ML estimates for real and hypothetical materials

Formula	Space group	Functional	Result
Cu2GaGeTe	Imm2, orthorhombic	ML-r2SCAN	interband ε2 (1.25 eV) 17.5
C11H11N3O	P4/mmm, tetragonal	ML-r2SCAN+rVV10 shifted to the HSE06 gap	birefringence at 589 nm 0.41
CMg2Nb2	P-3m1, trigonal	ML-r2SCAN	daylight through a 10 nm film 26.2 %
B2PdPt2	Cc, monoclinic	ML-r2SCAN	lowest plasmon 20.3 eV